Estimated by a model fitted to DFT

quartz (SiO2) [P3221], single Ga atom replacing Si as a nearest neighbour of the C_i defect / ML-HSE06 (remark: shallow levels aren't counted) / transition level above valence band (+1/0): 3.61 eV